Estimates from a network trained on simulations for real and hypothetical materials (not calculations).

compound & symmetry & method & conduction spin splitting coefficient α [eV Å] \\
\hline
Mg$_3$B$_2$N$_4$ & C2/m & ML-r2SCAN with spin–orbit coupling & 0.000 \\
Cd$_{10}$Co$_3$CuCl$_{12}$O$_4$ & I4/mmm & ML-r2SCAN with spin–orbit coupling & 0.000 \\
CaRh$_2$(P$_2$O$_7$)$_2$ & P$\bar{1}$ & ML-r2SCAN with spin–orbit coupling & 0.000 \\
MnIn$_2$F$_4$ & I4/mmm & ML-r2SCAN with spin–orbit coupling & 0.000 \\
Sr$_2$LaBiO$_6$ & C2/m & ML-r2SCAN with spin–orbit coupling & 0.000 \\
C$_{12}$H$_9$Ir$_3$O$_2$As & P$\bar{1}$ & ML-r2SCAN with spin–orbit coupling & 0.000 \\
Ga$_2$AsS$_4$ & P4/nnc & ML-r2SCAN with spin–orbit coupling & 0.000 \\
Tl5GeO6 & C2/m & ML-r2SCAN with spin–orbit coupling & 0.000 \\
Sr$_3$P$_3$O$_{10}$F & Pnma & ML-r2SCAN with spin–orbit coupling & 0.000 \\
Sr$_6$AsP$_2$N & P2$_1$/c & ML-r2SCAN with spin–orbit coupling & 0.000 \\
Sr$_3$Ga$_{10}$GeO$_{20}$ & C2/m & ML-r2SCAN with spin–orbit coupling & 0.000 \\
Sr$_5$W$_3$O$_{14}$ & Aea2 & ML-r2SCAN with spin–orbit coupling & 0.128 \\
Ca$_{11}$Ti$_4$O$_{18}$S & I4/mmm & ML-r2SCAN with spin–orbit coupling & 0.000 \\
KCs$_2$YCl$_6$ & P2$_1$/c & ML-r2SCAN with spin–orbit coupling & 0.000 \\
CrTlF$_4$ & P4/mmm & ML-r2SCAN with spin–orbit coupling & 0.000 \\
KZnH$_2$F & I$\bar{4}$2m & ML-r2SCAN with spin–orbit coupling & 0.073 \\
Ba$_3$InN$_3$ & P6$_3$/m & ML-r2SCAN with spin–orbit coupling & 0.000 \\
Rb2Li2SiO4 & P-1 & ML-r2SCAN with spin–orbit coupling & 0.000 \\
AlGaAg$_2$SO$_3$ & P$\bar{1}$ & ML-r2SCAN with spin–orbit coupling & 0.000 \\
KLi$_2$Bi$_9$Ru$_2$Br$_{10}$ & R$\bar{3}$ & ML-r2SCAN with spin–orbit coupling & 0.000 \\
RbPbAt$_3$ & R3c & ML-r2SCAN with spin–orbit coupling & 1.264 \\
SrSnTe$_2$ & Cm & ML-r2SCAN with spin–orbit coupling & 1.167 \\
Ba2SrTi3Se3S6 & P21 & ML-r2SCAN with spin–orbit coupling & 0.080 \\
HgZr$_2$I$_4$ & C2/m & ML-r2SCAN with spin–orbit coupling & 0.000 \\
CsY(SeO4)2 & P-3 & ML-r2SCAN with spin–orbit coupling & 0.000 \\
C$_{15}$H$_{12}$Br$_2$O & Cc & ML-r2SCAN with spin–orbit coupling & 0.072 \\
BaLu$_2$O$_4$ & Cmcm & ML-r2SCAN with spin–orbit coupling & 0.000 \\
Na$_4$CdAs$_2$ & R$\bar{3}$m & ML-r2SCAN with spin–orbit coupling & 0.000 \\
Ca$_2$ScGaS$_5$ & Cmc2$_1$ & ML-r2SCAN with spin–orbit coupling & 0.076 \\
Tl$_2$MnCl$_4$ & P2$_1$/m & ML-r2SCAN with spin–orbit coupling & 0.000 \\
BaZr(PO4)2 & R3m & ML-r2SCAN with spin–orbit coupling & 0.071 \\
Ba3NaTlSe4S & I-4c2 & ML-r2SCAN with spin–orbit coupling & 0.096 \\